Rough figures, taken from calculations and perturbed at random.

Property: barrier height for electrons going from MoSeS to WTe2; system: WTe2 on MoSeS; approximate r2SCAN+rVV10 with HSE06 band edges value: about 0.47 eV.
Evaluating the barrier height for electrons going from MoSeS to PtSeTe for 1L-PtSeTe/1L-MoSeS with approximate r2SCAN+rVV10 with HSE06 band edges gives 0.31 eV.
Turning to 1L-PbFI/1L-MoTe2, the approximate r2SCAN+rVV10 with HSE06 band edges barrier height for electrons going from MoTe2 to PbFI amounts to 0.06 eV.
Result for 1L-WSTe/1L-WSe2, approximate r2SCAN+rVV10 with HSE06 band edges level, barrier height for electrons going from WSe2 to WSTe: about 0.31 eV.
Approximate r2SCAN+rVV10 with HSE06 band edges puts the barrier height for electrons going from PtO2 to arsenene for 1L-arsenene/1L-PtO2 at 1.25 eV.
The short answer is that the approximate r2SCAN+rVV10 with HSE06 band edges barrier height for electrons going from Bi2Te2Se to TiNBr for TiNBr on Bi2Te2Se (remark: unreliable, as it has next to no gap) is -0.34 eV.
At the approximate r2SCAN+rVV10 with HSE06 band edges level, the barrier height for electrons going from In2Se3-tet to ZrSe2 for 1L-ZrSe2/1L-In2Se3-tet is about -0.7 eV.
In approximate r2SCAN+rVV10 with HSE06 band edges, the barrier height for electrons going from HfS2 to HfSeS associated with HfSeS on HfS2 is about -0.03 eV.
Modelling 1L-InSe/1L-MoS2 with approximate r2SCAN+rVV10 with HSE06 band edges, one finds that the barrier height for electrons going from MoS2 to InSe is 0.43 eV.
For a system consisting of 1L-WSi2N4/1L-W0.5Mo0.5Se2, the approximate r2SCAN+rVV10 with HSE06 band edges barrier height for electrons going from Mo0.5W0.5Se2 to WSi2N4 is about 0.69 eV.
Approximate r2SCAN+rVV10 with HSE06 band edges predicts the barrier height for electrons going from phosphorene to PbI2 for PbI2 on phosphorene to be about -0.64 eV.
For reference, the approximate r2SCAN+rVV10 with HSE06 band edges barrier height for electrons going from SiH to Sb2Te2Se for 1L-Sb2Te2Se/1L-SiH is about -1.7 eV.
The value we adopt for the approximate r2SCAN+rVV10 with HSE06 band edges barrier height for electrons going from MoSe2 to PtSTe of 1L-PtSTe/1L-MoSe2 is about 0.5 eV.
Turning to Mg(OH)2 on SnS, the approximate r2SCAN+rVV10 with HSE06 band edges barrier height for electrons going from SnS to Mg(OH)2 amounts to 1.59 eV.
The approximate r2SCAN+rVV10 with HSE06 band edges result for the barrier height for electrons going from SnSb2Te4 to GeSe of 1L-GeSe/1L-SnSb2Te4 is about 0.97 eV.
